Learned estimates of DFT results for possibly hypothetical materials:

Al0.79Zr0.21O0.888N0.478 glass by ML-r²SCAN (remark: a learned potential made the glass) -> ε(0) 12.8
Mo(100) [Im-3m]/PrMg(100) [Pm-3m] by ML-r2SCAN+rVV10 (remark: this method failed a lab check) -> ideal work of separation 2.98 J/m²
B10 Fe1 Y2 (Im-3) by ML-r2SCAN, quasi-harmonic to first order -> r²SCAN orientation-averaged coefficient of linear thermal expansion at 300 K 5.7 ppm/°C
Al2 Pd1 Ru1(001) surface (P4/mmm) by ML-r²SCAN -> E_vac − E_F 4.15 eV
glassy Fe43Ta20Cu18Si19 by ML-r²SCAN (remark: a learned potential made the glass; the modulus is about 15% above a fully relaxed glass's) -> tensile modulus 150 GPa
(Ho,Th)O_x-inserted amorphous SiO2/HfO2 (inserted cations: 50% Ho, 50% Th) by ML-r²SCAN (remark: a learned potential made the glass; this method failed a lab check; the HfO2 is largely crystalline) -> threshold voltage shift -0.347 V
W3Os on amorphous HfO2 by ML-r²SCAN (remark: a learned potential made the glass; this method failed a lab check) -> EWF 3.97 eV
Ag1 Bi1 Cl6 K2 (Fm-3m) by ML-r2SCAN+rVV10 -> CBM effective mass 0.45 m_e
Na0.5K0.5TaO3/LaSc0.75Al0.25O3 interface on SrZrO3(001) by an ML model of a dielectric-dependent hybrid with spin–orbit coupling (remark: this method failed a lab check) -> VBO (first layer − the second layer) 0.11 eV
Ga1 Li4 O6 Ru1(101) surface (C2) by ML-r²SCAN -> VBM depth below vacuum 5.18 eV
Ga2 Ge1 Mg1 N4(001) surface (I-42m) by ML-r²SCAN -> VBM depth below vacuum 4.91 eV
B0.8Ti0.2O1.6/GaN interface by ML-r2SCAN with hybrid band edges (remark: a learned potential made the glass; this method failed a lab check) -> CBO (insulator − the semiconductor) 2.36 eV